Crystal; Space group; Functional; Plasma frequency [eV]
Ga₃Pt₄TiY₂; P-4m2; ML-r2SCAN; 2.81
Pd₂Er₂Ge; P4/mbm; ML-r2SCAN; 4.26
V₉FeSc₂; P4/mmm; ML-r2SCAN; 2.72
La9YIn2; P4/mmm; ML-r2SCAN; 2.90